CaVCu3AgP3 (#187) / ML-HSE06 / estimated energy gap: 0.00 eV
Cs2CuSbTe4 (#82) / ML-HSE06 / estimated energy gap: 0.75 eV